Properties predicted by machine learning (not simulated directly).

Calculations on Bi(0001)/Ti-terminated Ti$_2$AlC(0001) (211 MAX type) with ML-r2SCAN+rVV10 (remark: this method failed a lab check) yield an interface separation energy of 1.96 J m-2.
Calculations on F incorporated on the O sublattice in orthorhombic Zn$_2$BaSi$_2$O$_7$ (Cmcm, #63) (in the growth environment that most promotes this defect) with ML-r2SCAN with HSE06 band edges (remark: further charges may be stable) yield a defect formation energy at mid-gap of 0.33 eV.
Calculations on O migration by the interstitial mechanism in Gd3OsO7 (Amm2) (charge: -2, path: the easiest) with ML-HSE06 on a learned potential's paths yield a migration barrier of 0.81 eV.
Calculations on CoCuZnGa (P4mm) with ML-r²SCAN yield a ħω_p of 5.29 eV.
With ML-HSE06 + spin-orbit coupling, we obtain for In0.375Al0.625As/In0.1875Al0.8125As0.6875Sb0.3125 on InAs(001) (remark: this method failed a lab check) a conduction band discontinuity ΔE$_c$ (positive if higher in In$_{0.1875}$Al$_{0.8125}$As$_{0.6875}$Sb$_{0.3125}$) of 0.32 eV.
Calculations on Ag$_{\mathrm{i}}$ migration in monoclinic W$_2$ScAgO$_8$ (C2/m, #12) (ion charge: 1, path: the easiest) with ML-r2SCAN on a learned potential's paths yield a migration barrier of 0.77 eV.
With ML-r2SCAN+rVV10, we obtain for a (11$\bar{1}$)-oriented surface of monoclinic CrO$_2$ (P2$_1$/c, #14) a surface energy per unit area of 1.27 J m-2.
With ML-r2SCAN+D4, we obtain for triclinic BiSi$_2$Se$_6$ (P$\bar{1}$, #2) a κ$_L$ (avg., isotopically pure, 300 K, r2SCAN-BTE) of 0.91 W/(m K).
With ML-r2SCAN+U, we obtain for TlBa2FeO5 (Ima2) a bulk elastic modulus of 94 GPa.
Calculations on Pt6PbSn (I4/mmm) with ML-r²SCAN yield a ΔE$_f$ of -0.21 eV/atom.
With ML-r2SCAN+rVV10 with HSE06 band edges, we obtain for Os(0001)/MgSiN$_2$(100) (β-NaFeO2 type) an E$_c$ − E$_F$ at the interface of 3.30 eV.
With ML-r2SCAN+U, we obtain for cubic Gd$_2$Zn$_3$Ge$_3$O$_{12}$ (Ia$\bar{3}$d, #230) (300 K) a κ$_{lat}$ without phonon-isotope scattering of 2.64 W/(m K).
With ML-r2SCAN+rVV10, we obtain for the orthorhombic PdSi(011)/orthorhombic perovskite BaTiO$_3$(100) interface (remark: this method failed a lab check) a work of separation per unit area of 1.62 J m-2.
With ML-HSE, we obtain for a (10$\bar{1}$0)-oriented surface of hexagonal Ca$_2$Si$_2$Te$_4$O$_{15}$ (P6$_3$cm, #185) (from the bulk band edges) a VBM depth below vacuum of 7.52 eV.
Calculations on a-Ge–Si–Te (5 at.% Ge, 44 at.% Si and 51 at.% Te) with ML-r2SCAN+rVV10 (remark: a learned potential made the glass) yield a ΔE$_f$ of 0.06 eV/atom.
Calculations on monoclinic NpYTl$_2$Cl$_8$ (P2/m, #10) with ML-HSE yield an optical dielectric constant of 3.13.
With ML-r²SCAN, we obtain for Sr2Nb6Te2W3O9 (P-6m2) a modulus of rigidity (G) of 78 GPa.
With ML-r²SCAN, we obtain for monoclinic CuCrTe$_3$Se (Cm, #8) a modulus of rigidity (G) of 13.9 GPa.
Calculations on a (311)-oriented surface of monoclinic Nb$_{13}$KO$_{33}$ (C2/m, #12) with ML-r²SCAN yield a VBM depth below vacuum of 6.54 eV.
With ML-r2SCAN+rVV10 with HSE06 band edges, we obtain for monoclinic Ba$_2$TiO$_4$(010) with a full-Heusler Co$_2$FeAl(111) overlayer (remark: this method failed a lab check) an E$_c$ − E$_F$ at the interface of 2.14 eV.
Calculations on a (021)-oriented surface of orthorhombic ScLiF$_4$ (Pbcn, #60) with ML-r²SCAN yield a surface energy per unit area of 0.59 J m-2.
Calculations on orthorhombic TmNS (Pnma, #62) with ML-HSE (remark: 4f levels left out) yield a predicted E$_g$ of 1.62 eV.
Calculations on a-HfNbSiO$_x$ (Hf:Nb:Si = 78:11:11) with ML-r²SCAN (remark: a learned potential made the glass) yield a static dielectric constant of 17.3.
With ML-r²SCAN, we obtain for monoclinic Rb$_2$TiSnW$_2$O$_{16}$As$_2$ (Pm, #6) a r2SCAN-calculated ε$_{inf}$ of 3.30.
With ML-r2SCAN with HSE06 band edges, we obtain for Mg incorporated on the Zr sublattice in NZP-type SrZr$_4$P$_6$O$_{24}$ (in the growth environment that most promotes this defect) (remark: further charges may be stable) a defect formation energy at mid-gap of 0.48 eV.
Calculations on TaRh14Ga (P31) with ML-r²SCAN yield a ΔE$_f$ of -0.22 eV/atom.
Calculations on Bi(0001)/LaAlO$_3$(10$\bar{1}$4) (rhombohedral perovskite type) with ML-r2SCAN+rVV10 (remark: this method failed a lab check) yield an interface separation energy of 0.39 J m-2.
With ML-r²SCAN, we obtain for amorphous silicon aluminum oxynitride (Si$_{0.76}$Al$_{0.24}$O$_{0.578}$N$_{0.868}$) (remark: a learned potential made the glass) a static dielectric constant of 7.7.
Calculations on the trigonal SrMg$_2$Bi$_2$(10$\bar{1}$1)/orthorhombic YF$_3$(101) heterointerface with ML-r2SCAN+rVV10 with HSE06 band edges yield a valence band discontinuity ΔE$_v$ (positive if higher in SrMg$_2$Bi$_2$) of 7.04 eV.
With ML-r2SCAN+rVV10, we obtain for Sr5Ta6O20 (P-1) a m$_e$* of 1.14 m0.
With ML-HSE06 + spin-orbit coupling, we obtain for the In$_{0.3125}$Ga$_{0.6875}$As/ZnSe$_{0.9375}$Te$_{0.0625}$ interface, coherently strained to (001)-oriented Al$_{0.375}$Ga$_{0.625}$As (remark: this method failed a lab check) a conduction band discontinuity ΔE$_c$ (positive if higher in ZnSe$_{0.9375}$Te$_{0.0625}$) of 0.43 eV.
With ML-r²SCAN, we obtain for tetragonal Rh$_4$CaAs$_2$ (P4$_2$/mnm, #136) a ħω_p of 3.61 eV.